{"compound": "AlGaN₂ (0001̄)/Hf₃Rh₅ interface", "method": "ML-r2SCAN with HSE06 band edges", "remark": "this method failed a lab check", "n-type Schottky barrier height [eV]": 1.95}